Output of a DFT surrogate for known or invented materials (not calculations):

ML-r2SCAN+rVV10 predicts that monoclinic Y2Sc2TeW3S11 (P21/m) has a shear modulus of 30.1 GPa.
ML-r2SCAN, from the Fermi surface gives monoclinic Sn2IrO6 (P21/c) an average plasma frequency of 0.82 eV.
ML-r2SCAN+rVV10 predicts that hexagonal Tb(0001) covered by tetragonal MoO2(101) (remark: this method failed a lab check) has an ideal work of separation (W_sep) of 3.85 J m-2.
ML-DFT-r2SCAN predicts that triclinic LiEuAsP2O9 (P-1) has an incompressibility of 60 GPa.
ML-r2SCAN and r2SCAN+rVV10 predicts that BeGa2Te4 (I-4) has a high-frequency dielectric constant ε∞ of 9.0.
ML-DFT-r2SCAN gives Tl3Co on top of a-HfO2 (remark: a learned potential made the glass) an unrelaxed work of separation of 0.35 J m-2.
ML-DFT-r2SCAN gives La15Mg6Si9Ni6Sn2 (P-3m1) a heat of formation of -0.63 eV atom⁻¹.
ML-r2SCAN+rVV10 with HSE06 band edges predicts that cubic PbS(100) contacted by rutile IrO2(110) (remark: this method failed a lab check) has an n-SBH of 0.16 eV.
ML-DFT-HSE06 predicts that orthorhombic La2TbTiO6 (Cmc21) (remark: 4f levels left out) has an estimated electronic band gap of 2.17 eV.
ML-r2SCAN+rVV10 predicts that amorphous Si87Y13 oxide (remark: a learned potential made the glass) has a mass per unit volume of 2.60 g/cm^3.
ML-DFT-r2SCAN predicts that orthorhombic Zr6SiC4 (Cmcm) has an estimated electronic band gap of 0.00 eV.
ML-DFT-HSE06 predicts that monoclinic ScBC3N6 (Cc) has a high-frequency dielectric constant ε∞ of 3.34.
ML-DFT-r2SCAN gives Pd8Al11 (I41/acd) an estimated electronic band gap of 0.00 eV.
ML-r2SCAN+rVV10 predicts that melt-quenched amorphous TaTiBaOx (Ta:Ti:Ba = 74:16:10) (remark: a learned potential made the glass) has a formation energy relative to the pure elements of -3.13 eV atom⁻¹.
ML-DFT-r2SCAN predicts that the (010) surface of Sr2CaAg (Cmcm) has a surface energy γ of 0.38 J m-2.
ML-RPBE gives the (110) surface of CdSiP2 (I-42d) a CO adsorption energy (RPBE) of -0.28 eV.